non-crystalline Ta0.49Ag0.27Ge0.24 by ML-r2SCAN (remark: a learned potential made the glass) -> static dielectric constant 19.4
W0.22In0.16Te0.62 glass by ML-r2SCAN (remark: a learned potential made the glass) -> static dielectric constant 21.6
Hf0.6Sn0.33Al0.07O1.965 glass by ML-r2SCAN (remark: a learned potential made the glass) -> static dielectric constant 16.6
Zr0.73La0.14Bi0.13O1.865 glass by ML-r2SCAN (remark: a learned potential made the glass) -> static dielectric constant 25.0
amorphous Ge36As27Se37 by ML-r2SCAN (remark: a learned potential made the glass) -> static dielectric constant 16.3
Zr0.87Sc0.13O1.935 glass by ML-r2SCAN (remark: a learned potential made the glass) -> static dielectric constant 23.8
Zn0.67Zr0.21In0.12O1.27 glass by ML-r2SCAN (remark: a learned potential made the glass) -> static dielectric constant 16.2
MgOxNy glass (O:N = 35:65) by ML-r2SCAN (remark: a learned potential made the glass) -> static dielectric constant 11.7
Si0.6Ti0.25Sr0.15O1.85 glass by ML-r2SCAN (remark: a learned potential made the glass) -> static dielectric constant 8.2
Ta0.62Si0.23Zr0.15O2.31 glass by ML-r2SCAN (remark: a learned potential made the glass) -> static dielectric constant 13.9
Hf0.41Al0.37Si0.18Ti0.04O1.815 glass by ML-r2SCAN (remark: a learned potential made the glass) -> static dielectric constant 11.9
Al0.43Hf0.36Ti0.21O1.785 glass by ML-r2SCAN (remark: a learned potential made the glass) -> static dielectric constant 16.0
amorphous Hf20Te80 by ML-r2SCAN (remark: a learned potential made the glass) -> static dielectric constant 26.8
W0.67Al0.33O2.505 glass by ML-r2SCAN (remark: a learned potential made the glass) -> static dielectric constant 7.9
Sn0.4Al0.32Ge0.15Ga0.13O1.775 glass by ML-r2SCAN (remark: a learned potential made the glass) -> static dielectric constant 11.6
amorphous La45H55 at 2.115 g/cm³ by ML-r2SCAN (remark: a learned potential made the glass) -> static dielectric constant 16.3
Ge0.46As0.07Te0.47 glass by ML-r2SCAN (remark: a learned potential made the glass) -> static dielectric constant 30.1
amorphous Ga72Sn15In13 oxide by ML-r2SCAN (remark: a learned potential made the glass) -> static dielectric constant 12.6
Hf0.81Zr0.11Te0.05Si0.03O2 glass by ML-r2SCAN (remark: a learned potential made the glass) -> static dielectric constant 19.1
Sn0.04Ge0.16Te0.04Se0.76 glass by ML-r2SCAN (remark: a learned potential made the glass) -> static dielectric constant 9.3
amorphous Nb33Al28Ti27Si12 oxide by ML-r2SCAN (remark: a learned potential made the glass) -> static dielectric constant 15.7
Ge0.29Te0.21Se0.5 glass by ML-r2SCAN (remark: a learned potential made the glass) -> static dielectric constant 11.3
Al0.33Si0.32Zr0.26Ba0.09O1.745 glass by ML-r2SCAN (remark: a learned potential made the glass) -> static dielectric constant 9.9
In0.77Y0.23O1.5 glass by ML-r2SCAN (remark: a learned potential made the glass) -> static dielectric constant 16.7
amorphous Al49Sr29Si22 oxide by ML-r2SCAN (remark: a learned potential made the glass) -> static dielectric constant 8.5
amorphous Si72Ti22Zn6 oxide by ML-r2SCAN (remark: a learned potential made the glass) -> static dielectric constant 5.78
amorphous Si57Nb23P20 oxide by ML-r2SCAN (remark: a learned potential made the glass) -> static dielectric constant 6.18
amorphous Ni61B35Li4 oxide by ML-r2SCAN (remark: a learned potential made the glass) -> static dielectric constant 8.7
amorphous Nb45Zr37Ta18 oxide by ML-r2SCAN (remark: a learned potential made the glass) -> static dielectric constant 22.1
Ge0.33Sb0.23Se0.44 glass by ML-r2SCAN (remark: a learned potential made the glass) -> static dielectric constant 23.9
amorphous Al45La33Hf12Fe10 oxide by ML-r2SCAN (remark: a learned potential made the glass) -> static dielectric constant 16.1
Ta0.44S0.56 glass by ML-r2SCAN (remark: a learned potential made the glass) -> static dielectric constant 17.9